* strontium(111)/lead tungstate (101) stack: ML-r2SCAN+rVV10 with HSE06 band edges φ$_{Bn}$ 0.74 eV
* Ce(001) on SrMoO4(112) (scheelite structure): ML-r2SCAN+rVV10 with HSE06 band edges φ$_{Bn}$ 0.55 eV